Neural-network predictions for materials that may not exist.

ML-HSE06 run on CuZn3AlS5 (P1), (110) surface, from the bulk band edges finished: ionization potential = 6.33 eV
ML-HSE06 run on Ag₈GeS₆ (010) surface (Pmn2₁), from the bulk band edges finished: ionization potential = 6.34 eV
ML-HSE06 run on La₂ZnTiO₆ (31-1) surface (C2/c), from the bulk band edges finished: ionization potential = 6.81 eV
ML-r²SCAN run on BaNiOSe (-111) surface (P-1), from the bulk band edges finished: ionization potential = 4.12 eV
ML-r²SCAN run on Ba₂YAg₅S₆ (100) surface (C2/m), from the bulk band edges finished: ionization potential = 4.44 eV
ML-r²SCAN run on CaTiSiO5 (C2/c), (100) surface, from the bulk band edges finished: ionization potential = 7.31 eV
ML-r²SCAN run on MgCd₂Te₃ (010) surface (Cmc2₁), from the bulk band edges finished: ionization potential = 5.79 eV
ML-r2SCAN+rVV10 run on LaH₄SbO₂ (10-2) surface (P2₁/c), from the bulk band edges finished: ionization potential = 5.21 eV